Machine-learning estimates, not calculations

Crystal	Theory	Remark	Ideal work of separation (W_sep) [J m⁻²]
P63/mmc Tm(0001) on P42/mnm TiO2(101)	estimated r2SCAN+rVV10	this method failed a lab check: work of separation	3.27
AlF3(10-14)/trigonal SiO2(10-11)	estimated r2SCAN+rVV10	-	2.01
Y5Si3(10-10)/Ni(111)	estimated r2SCAN+rVV10	-	3.79
P4/mmm MnPt(110) on P-3m1 CaMg2Bi2(10-11)	estimated r2SCAN+rVV10	this method failed a lab check: work of separation	1.56
ScGe(001)/Mg2GeO4(111)	estimated r2SCAN+rVV10	this method failed a lab check: work of separation	2.25
Pm-3m ScPt3(111) on Pm-3m TaIr3(111)	estimated r2SCAN+rVV10	-	5.41
Pd2Si(0001)/monoclinic MoO2(100)	estimated r2SCAN+rVV10	-	1.56
PaIr3(100)/Ti4O5(100)	estimated r2SCAN+rVV10	-	4.1
IrF3(10-11)/MgWO4(010)	estimated r2SCAN+rVV10	-	0.93
Pm-3n Nb3Te(111) on Pm-3m TiRu(111)	estimated r2SCAN+rVV10	-	5.37
Pd5B2(201)/Ag3Sn(100)	estimated r2SCAN+rVV10	-	2.48
Ti3B4(001)/rhombohedral Al2O3(01-12)	estimated r2SCAN+rVV10	this method failed a lab check: work of separation	1.72